Machine-learned estimates follow: all values approximate what the named method would give, and none is a calculation or measurement. Some random noise has been added.

If you need the relaxed work of separation (impurity left on the energetically preferred surface) for the In(101)/YF3(111) interface with 11.8 atoms/nm² of H (remark: this method failed a lab check: a work of adhesion's change between two substrates), surrogate r2SCAN+rVV10 gives about 0.39 J/m².
The surrogate r2SCAN+rVV10 relaxed adhesion energy (work per area to split the interface, minimized over which surface keeps the impurity) for W(110) in contact with Ta2B(101) across an interface containing Mn at 4.6 atoms per nm² (remark: this method has passed no lab check, and failed one on pairs that react) is about 5.2 J/m².
With surrogate r2SCAN+rVV10, the relaxed separation work (lower of the values for leaving the impurity on the film or on the substrate) for a layer of Cr(110) on a substrate of Zr-terminated SrZrO3(101) with H at 1/3 monolayer coverage sandwiched between them (remark: this method failed a lab check: a work of adhesion's change between two substrates) is 1.3 J/m².
For the film-substrate work of separation (including relaxation, with the impurity remaining on the surface where it is more stable) of the interface between Ir(111) and V-terminated VB2(0001) containing Cl at an areal density of 13.0 nm^-2 (remark: this method has passed no lab check, and failed one on pairs that react), surrogate r2SCAN+rVV10 yields about 0.54 J/m².
For a film of TiN(001) on VB(111) with an amount of Mg equivalent to 0.29 ML at the interface (remark: this method has passed no lab check, and failed one on pairs that react), the surrogate r2SCAN+rVV10 work of separation after relaxation is 1.3 J/m².
Surrogate r²SCAN | the interface between CuZn(110) and TaSi2(11-21) containing an amount of Zr equivalent to 0.80 ML (remark: not checked against measurements) | relaxed separation work (lower of the values for leaving the impurity on the film or on the substrate) | 2.77 J/m²
For the Na(110)-on-baddeleyite-structured ZrO2(111) interface carrying 1.50 ML of F (remark: this method failed a lab check: a work of adhesion's change between two substrates), the surrogate r2SCAN+rVV10 separation energy per unit area (after relaxation, impurity kept on the side that minimizes the energy) is 0.9 J/m².
Method: surrogate r²SCAN; property: relaxed work of adhesion; structure: the Ba(110)-on-VC(110) interface carrying an amount of F equivalent to 1.00 ML (remark: not checked against measurements); value: 1.8 J/m².
Based on surrogate r²SCAN, the relaxed work of adhesion for Cd(0001)/polar orthorhombic hafnia-structured HfO2(110) with Zr at a dose of 1.2e15 cm^-2 between film and substrate (remark: not checked against measurements) is estimated at 2.2 J/m².
Property: relaxed work of adhesion; system: the Pt(001)/β-silicon nitride-structured Si3N4(0001) interface with 6.7 P atoms per square nanometre (remark: this method failed its lab check); surrogate r2SCAN+rVV10 value: about 1.5 J/m².
Estimated relaxed separation work for the NiAl(110)/Mo5Si3(101) boundary decorated with S at a coverage of 0.56 ML (remark: this method has passed no lab check, and failed one on pairs that react) (surrogate r2SCAN+rVV10): 1.6 J/m².
Entry for the NiAl(110)-on-WB(110) interface carrying Cr impurities at 4.5e14 cm⁻² (remark: this method has passed no lab check, and failed one on pairs that react): surrogate r2SCAN+rVV10 work of separation (relaxed, with the impurity staying on whichever surface gives the lower energy) = 3.6 J/m².
The entry for the Cu(111)-on-YTaO4(010) interface carrying Mg at a dose of 9.3e14 cm^-2 (remark: not checked against measurements) records the surrogate r²SCAN interfacial work of separation (both surfaces relaxed, impurity retained by the one that binds it more strongly) as about 0.7 J/m².
Method: surrogate r²SCAN; property: work of separation; structure: a layer of Zn(0001) on a substrate of AlF3(01-12) with 0.53 ML of O sandwiched between them (remark: not checked against measurements); value: about 0.3 J/m².
Based on surrogate r2SCAN+rVV10, the relaxed separation work for the Pd(001)-on-baddeleyite-structured HfO2(111) interface carrying 4.1e14 atoms/cm² of O (remark: this method failed a lab check: a work of adhesion's change between two substrates) is estimated at 1.3 J/m².
For a system consisting of Sb(0001) bonded to WO2(111) with N impurities at 1.2e15 cm⁻² in between (remark: not checked against measurements), the surrogate r²SCAN work of separation is 0.0 J/m².
